Note: every value here is a machine-learned estimate of the named method's result; none was calculated or measured. Some random noise has been added.

For the interface between Ir (111) and rutile-structured RuO$_2$ (101) containing 1.0e15 Al atoms per square centimetre (remark: not checked against measurements), the work of separation (relaxed, with the impurity staying on whichever surface gives the lower energy) at the ML-predicted DFT (r2SCAN) level of theory is 3.7 J m-2.
Our ML-predicted r2SCAN+rVV10 estimate of the interfacial work of separation for the AgMg (110)/aluminium diboride-structured ScB$_2$ (10-11) boundary decorated with Cl at 0.17 monolayer coverage (remark: this method has passed no lab check, and failed one on pairs that react) is 1.03 J m-2.
The ML-predicted r2SCAN+rVV10 functional places the work of separation (relaxed, with the impurity staying on whichever surface gives the lower energy) for molybdenum disilicide-structured WSi$_2$ (001) covered first with C at a coverage of 0.60 ML and then with Cu (111) (remark: this method has passed no lab check, and failed one on pairs that react) at 1.79 J m-2.
The entry for an overlayer of NiAl (110) on Hf-ended orthorhombic perovskite-structured SrHfO$_3$ (101) with C at 3/4 monolayer coverage at the buried interface (remark: this method failed a lab check: a work of adhesion's change between two substrates) records the ML-predicted r2SCAN+rVV10 work of adhesion (energy per area to part the interface into relaxed surfaces, leaving the impurity where the energy is lower) as 0.3 J m-2.
The ML-predicted r2SCAN+rVV10 relaxed film-substrate work of separation for the Ag (111)/orthorhombic perovskite-structured LaGaO$_3$ (010) interface with an amount of F equivalent to 0.54 ML (remark: this method failed a lab check: a work of adhesion's change between two substrates) is about 2.1 J m-2.
As for the Nb (110)/lithium niobate-structured LiTaO$_3$ (10-10) interface with Al at a coverage of 0.39 ML (remark: this method failed a lab check: a work of adhesion's change between two substrates), the interfacial work of separation with ML-predicted r2SCAN+rVV10 comes out at 1.6 J m-2.
As for the Bi (0001)/MnP-structured NiSi (210) interface with S at 8.6 atoms per nm² (remark: not checked against measurements), the work of separation (relaxed, with the impurity staying on whichever surface gives the lower energy) with ML-predicted DFT (r2SCAN) comes out at 0.4 J m-2.
For Cu (111) on aluminium diboride-structured MgB$_2$ (10-11) with 7.4e14 B atoms per square centimetre where the two meet (remark: this method has passed no lab check, and failed one on pairs that react), we find the ML-predicted r2SCAN+rVV10 relaxed separation work (lower of the values for leaving the impurity on the film or on the substrate) to be about 2.7 J m-2.
With exchange and correlation described by ML-predicted DFT (r2SCAN), the relaxed film-substrate work of separation for a layer of Pb (001) on a substrate of B-ended aluminium diboride-structured NbB$_2$ (0001) with an amount of Mg equivalent to 0.75 ML sandwiched between them (remark: not checked against measurements) is 0.8 J m-2.
Question: For spinel-structured ZnGa$_2$O$_4$ (001) covered first with 1.3e15 S atoms per square centimetre and then with Rh (001) (remark: not checked against measurements), what is the interfacial work of separation in ML-predicted DFT (r2SCAN)? Answer: 0.25 J m-2.
What does ML-predicted r2SCAN+rVV10 give for the work of separation of Pt (111) in contact with Pt-ended delafossite-structured PtCoO$_2$ (0001) across an interface containing 0.71 ML of O (remark: this method has passed no lab check, and failed one on pairs that react)? about 2.65 J m-2.
Based on ML-predicted r2SCAN+rVV10, the relaxed film-substrate work of separation for CuAu (101) in contact with tugarinovite-structured MoO$_2$ (-101) across an interface containing 0.62 ML of H (remark: this method has passed no lab check, and failed one on pairs that react) is estimated at 0.7 J m-2.
In this work, the work of separation for the Mo (110)/ZrO$_2$ (001) (tetragonal zirconia type) interface with an amount of F equivalent to 1/2 ML (remark: not checked against measurements) at the ML-predicted DFT (r2SCAN) level is about 1.77 J m-2.
